Estimated by a model fitted to DFT

Ti(0001) [P63/mmc]/NbRh3(110) [Pm-3m] junction by estimated r2SCAN+rVV10 -> ideal work of separation (W_sep) 5.57 J/m²
Fd-3m LaRu2(110) on Pm-3m Sr3BiN(110) by estimated r2SCAN+rVV10 (remark: this method failed a lab check: work of separation) -> ideal work of separation (W_sep) 1.96 J/m²
CaF2(111) [Fm-3m]/K2Te(111) [Fm-3m] junction by estimated r2SCAN+rVV10 -> ideal work of separation (W_sep) 0.21 J/m²
AlGaN2(010) [Pmc21] [wurtzite (10-10)]/YVO4(110) [I41/amd] junction by estimated r2SCAN+rVV10 -> ideal work of separation (W_sep) 1.08 J/m²
SnF3(100) [Fm-3m]/Li3TaO4(001) [C2/c] junction by estimated r2SCAN+rVV10 -> ideal work of separation (W_sep) 0.6 J/m²
Pmmn Cu3Al(001) on P63/mmc Os(0001) by estimated r2SCAN+rVV10 -> ideal work of separation (W_sep) 4.04 J/m²
Li(110) [Im-3m]/Zr9S2(101) [I41/amd] junction by estimated r2SCAN+rVV10 -> ideal work of separation (W_sep) 1.72 J/m²
Cmcm MgTi2O5(110) on R-3m MgCN2(01-12) by estimated r2SCAN+rVV10 -> ideal work of separation (W_sep) 1.43 J/m²
Fm-3m NaBr(100) on Pa-3 RuSe2(100) by estimated r2SCAN+rVV10 -> ideal work of separation (W_sep) 0.55 J/m²
ZnGa2O4(100) [Fd-3m]/MgMoN2(10-12) [P63/mmc] junction by estimated r2SCAN+rVV10 -> ideal work of separation (W_sep) 2.23 J/m²
LaScO3(001) [Pnma]/CdS(110) [F-43m] junction by estimated r2SCAN+rVV10 -> ideal work of separation (W_sep) 1.26 J/m²
Ti3AlC2(0001) [P63/mmc]/LuPd(111) [Pm-3m] junction by estimated r2SCAN+rVV10 -> ideal work of separation (W_sep) 3.21 J/m²
Pnma Nb2C(100) on R-3 Mo3Te4(10-11) by estimated r2SCAN+rVV10 -> ideal work of separation (W_sep) 2.32 J/m²
K(111) [Im-3m]/AlP(111)B [F-43m] junction by estimated r2SCAN+rVV10 (remark: this method failed a lab check: work of separation) -> ideal work of separation (W_sep) 1.29 J/m²
P21/m MoTe2(001) on P21/m TiS3(10-1) by estimated r2SCAN+rVV10 (remark: this method failed a lab check: work of separation) -> ideal work of separation (W_sep) 0.32 J/m²
R-3m KLaTe2(10-14) on Pn-3m Ag2O(100) by estimated r2SCAN+rVV10 -> ideal work of separation (W_sep) 1.66 J/m²
CuNbO3(110) [C2/m]/BaS(100) [Fm-3m] junction by estimated r2SCAN+rVV10 -> ideal work of separation (W_sep) 0.96 J/m²
Y5Si3(0001) [P63/mcm]/SrMg2Sb2(0001) [P-3m1] junction by estimated r2SCAN+rVV10 (remark: this method failed a lab check: work of separation) -> ideal work of separation (W_sep) 2.13 J/m²
TiAl3(101) [I4/mmm]/BN(0001) [P63/mmc] junction by estimated r2SCAN+rVV10 (remark: this method failed a lab check: work of separation) -> ideal work of separation (W_sep) 0.5 J/m²
Fd-3m TiW(100) [bcc (100)] on P63/mmc Cd(0001) by estimated r2SCAN+rVV10 -> ideal work of separation (W_sep) 2.18 J/m²
Rh(111)/fluorite-structured NiSi2(110) interface by estimated r2SCAN+rVV10 (remark: this method has passed no lab check, and failed one on pairs that react) -> separation work 4.55 J/m²
Ca(110) [Fm-3m]/Ni3C(01-12) [R-3c] junction by estimated r2SCAN+rVV10 -> ideal work of separation (W_sep) 2.87 J/m²
Au(100) [Fm-3m]/AgScO2(01-12) [R-3m] junction by estimated r2SCAN+rVV10 (remark: this method failed a lab check: work of separation) -> ideal work of separation (W_sep) 1.08 J/m²
ZrGeO4(112) [I41/a]/Ba2ZnN2(101) [I4/mmm] junction by estimated r2SCAN+rVV10 -> ideal work of separation (W_sep) 0.91 J/m²
CaAg(001) [Cmcm]/Ti3B4(001) [Immm] junction by estimated r2SCAN+rVV10 -> ideal work of separation (W_sep) 1.54 J/m²
Im-3m W(111) on I4/mmm WSi2(110) by estimated r2SCAN+rVV10 -> ideal work of separation (W_sep) 4.76 J/m²
RuO2(101) [P42/mnm]/YMg(100) [Pm-3m] junction by estimated r2SCAN+rVV10 -> ideal work of separation (W_sep) 5.45 J/m²
Nb3Si(110) [P42/n]/YAlO3(001) [Pnma] junction by estimated r2SCAN+rVV10 (remark: this method failed a lab check: work of separation) -> ideal work of separation (W_sep) 2.1 J/m²
Tl(0001)/rock salt-structured LiCl(110) interface by estimated r2SCAN+rVV10 (remark: this method failed a lab check: a work of adhesion's change between two substrates) -> separation work 0.31 J/m²
Ti(0001) [P63/mmc]/TiB(001) [Pnma] junction by estimated r2SCAN+rVV10 -> ideal work of separation (W_sep) 5.34 J/m²
Nb3S4(11-20) [P63/m]/ZrC(100) [Fm-3m] junction by estimated r2SCAN+rVV10 -> ideal work of separation (W_sep) 1.3 J/m²
Pmmn Cu3Al(001) on P63/mmc Co(0001) by estimated r2SCAN+rVV10 -> ideal work of separation (W_sep) 3.78 J/m²